Output of a DFT surrogate (not first-principles results):

Zr₃Co₃Ga intermetallic (Cmcm)
functional: ML-r2SCAN
ħω of the lowest plasmon: 16 eV

CaNi31 (I4/mmm)
functional: ML-r2SCAN
ħω of the lowest plasmon: 10 eV

Mg₂Au₃Ga intermetallic (Fmmm)
functional: ML-r2SCAN
ħω of the lowest plasmon: 10 eV

Ca5KPt6 (Cmmm)
functional: ML-r2SCAN
ħω of the lowest plasmon: 10 eV

Sr3Rh2Zn9 (Immm)
functional: ML-r2SCAN
ħω of the lowest plasmon: 12 eV

BaSi₄As₇Pd₅ (R3̄m)
functional: ML-r2SCAN
ħω of the lowest plasmon: 16 eV

Hf₂Mn₂Ni₆MoPd₉ (Imm2)
functional: ML-r2SCAN
ħω of the lowest plasmon: 10 eV

Sn₂AsS (R3̄m)
functional: ML-r2SCAN
ħω of the lowest plasmon: 15 eV

InGa6 (P4/nbm)
functional: ML-r2SCAN
ħω of the lowest plasmon: 13 eV

Ti₉O₂N₈ (C2/m)
functional: ML-r2SCAN
ħω of the lowest plasmon: 6 eV

copper magnesium chromium telluride CuMgCrTe₃ (P6₃mc)
functional: ML-r²SCAN+rVV10
ħω of the lowest plasmon: 16 eV

lanthanum rhodium nickel germanide La₂RhNi₄Ge₃ (P4̄m2)
functional: ML-r2SCAN
ħω of the lowest plasmon: 14 eV

Y₂ZrCo₂ intermetallic (P4/mbm)
functional: ML-r2SCAN
ħω of the lowest plasmon: 13 eV

ScIrAu intermetallic (P4/nmm)
functional: ML-r2SCAN
ħω of the lowest plasmon: 12 eV

AlReRu3Rh4C (P21/m)
functional: ML-r2SCAN
ħω of the lowest plasmon: 19 eV

BaScIn₂ intermetallic (Cmcm)
functional: ML-r2SCAN
ħω of the lowest plasmon: 11 eV

V₄Mg intermetallic (R3̄m)
functional: ML-r2SCAN
ħω of the lowest plasmon: 14 eV

hafnium cobalt boride Hf₂Co₅B₄ (Fmmm)
functional: ML-r2SCAN
ħω of the lowest plasmon: 19 eV

Nb₂Rh₃Zn₂ intermetallic (C2/m)
functional: ML-r2SCAN
ħω of the lowest plasmon: 13 eV

Y2Rh3ZnGa4 (P-4m2)
functional: ML-r2SCAN
ħω of the lowest plasmon: 15 eV

hafnium yttrium zirconium antimonide Hf₁₀YZrSb₄ (I422)
functional: ML-r2SCAN
ħω of the lowest plasmon: 17 eV

Sc₄CaPtCu₂ intermetallic (R3̄m)
functional: ML-r2SCAN
ħω of the lowest plasmon: 12 eV

CrNi₆Sn intermetallic (P6̄m2)
functional: ML-r2SCAN
ħω of the lowest plasmon: 14 eV

ScZrNiCu intermetallic (F4̄3m)
functional: ML-r2SCAN
ħω of the lowest plasmon: 14 eV